Estimates for ideal, clean interfaces

- tetragonal niobium phosphide (001) covered by trigonal zirconium ditelluride (0001): ML-predicted r2SCAN+rVV10 interfacial work of separation 1.96 J/m2
- cubic CsHgF₃(110) covered by cubic cesium lead bromide (110): ML-predicted r2SCAN+rVV10 interfacial work of separation 0.67 J/m2
- monoclinic CuAl(112̄) covered by fcc nickel(111): ML-predicted r2SCAN+rVV10 interfacial work of separation 3.71 J/m2
- monoclinic Y₂MoO₆(100) covered by tetragonal Ba₄Sb₂O(001): ML-predicted r2SCAN+rVV10 interfacial work of separation 1.09 J/m2